Rough figures, taken from calculations and perturbed at random

Compound	Space group	System	Functional	Remark	Result
cubic GaAs	-	complex of Ga-site Si and Ga-site Be ($\mathrm{Si_{Ga}}$–$\mathrm{Be_{Ga}}$)	approximate HSE	-	pairing energy ($\mathrm{Be_{Ga}}^{-}$ + $\mathrm{Si_{Ga}}^{+}$ → ($\mathrm{Be_{Ga}}$-$\mathrm{Si_{Ga}}$)$^{0}$, > 0 is attractive) 0.57 eV
monoclinic HfO$_2$	-	complex of O-site S and Hf-site Nb ($\mathrm{S_{O}}$–$\mathrm{Nb_{Hf}}$)	approximate HSE	Nb_Hf–S_O(+7) may not be converged; the host may rearrange around S_O(+6); S_O(+6) may not be converged; a level of Nb_Hf–S_O may be missing	pairing energy ($\mathrm{Nb_{Hf}}^{+}$ + $\mathrm{S_{O}}^{6+}$ → ($\mathrm{Nb_{Hf}}$-$\mathrm{S_{O}}$)$^{7+}$, > 0 is attractive) -1.45 eV
sapphire (Al$_2$O$_3$)	-	complex of an O vacancy and Al-site Y ($\mathrm{V_{O}}$–$\mathrm{Y_{Al}}$)	approximate HSE	-	pairing energy ($\mathrm{Y_{Al}}^{0}$ + $\mathrm{V_{O}}^{2-}$ → ($\mathrm{Y_{Al}}$-$\mathrm{V_{O}}$)$^{2-}$, > 0 is attractive) 1.64 eV
diamond cubic Si	Fd-3m	In on Si's site next to interstitial Cr	approximate HSE	-	pairing energy ($\mathrm{In_{Si}}^{-}$ + $\mathrm{Cr_{i}}^{+}$ → ($\mathrm{In_{Si}}$-$\mathrm{Cr_{i}}$)$^{0}$, > 0 is attractive) 0.41 eV